A fitted model's guesses for known or invented materials.

- MoRb2Se2S (space group C2/m, No. 12): ML-r2SCAN+rVV10 effective mass of a hole (m*h) 2.78 m₀
- In0.8125Al0.125Ga0.0625As/AlPSb (Sb content 6.25%) interface (substrate: GaSb(001)): ML-HSE06 with spin–orbit coupling (remark: this method failed a lab check) conduction-band offset (AlP0.9375Sb0.0625 minus In0.8125Al0.125Ga0.0625As) 0.32 eV
- Y4BaO6 (space group Cmcm, No. 63), (130) slab: ML-RPBE ΔE_H (RPBE) -0.82 eV
- ML GaS/Mo(110): ML-r2SCAN+rVV10 with HSE06 band edges (remark: this method failed a lab check) n-SBH 0.82 eV
- PdIrSi (space group Pnma, No. 62): ML-r2SCAN estimated bandgap 0.00 eV
- Al0.875Ga0.125As0.1875P0.8125/GaAsP (P content 18.75%) interface (substrate: GaAs(110)): ML-HSE06 with spin–orbit coupling (remark: this method failed a lab check) conduction-band offset (GaAs0.8125P0.1875 minus Al0.875Ga0.125As0.1875P0.8125) 0.15 eV
- SiGe (Ge content 40.625%)/Si interface (substrate: ZnSe0.9375Te0.0625(110)): ML-HSE06 with spin–orbit coupling (remark: this method failed a lab check) conduction-band offset (Si minus Si0.59375Ge0.40625) -0.20 eV
- CrF4 (chromium tetrafluoride) (space group P4_2/mnm, No. 136): ML-r2SCAN and HSE06 static dielectric constant ε0 5.48
- HfIr3 on InGaAs2(001): ML-r2SCAN interface energy 0.84 J/m2
- KTaO2Se (space group P1): ML-r2SCAN estimated bandgap 1.63 eV
- 2L-AuBr3: ML-r2SCAN+rVV10 (remark: this method failed a lab check) work of separation W_sep 0.226 J/m2
- SrFe4O7 (space group C2/c): ML-r2SCAN+U effective mass of a hole (m*h) 3.05 m₀